Estimated by a model fitted to DFT

At the surrogate r²SCAN+rVV10 level, Ce(001) on LaAlO3(10−14) (rhombohedral perovskite structure) (remark: this method failed a lab check: a work of adhesion's change between two substrates) shows a work of separation of 2.15 J/m2. At the surrogate r²SCAN+rVV10 level, a NbIr3 (100)/YB12 (111) junction shows a work of separation of 5.89 J/m2. According to surrogate r²SCAN+rVV10, a Mg2V2O7 (001)/BaSb2O6 (10-11) junction has a work of separation of 0.92 J/m2. At the surrogate r²SCAN+rVV10 level, I41md NbP(001) on Pm-3m YbHg(100) shows a work of separation of 2.9 J/m2.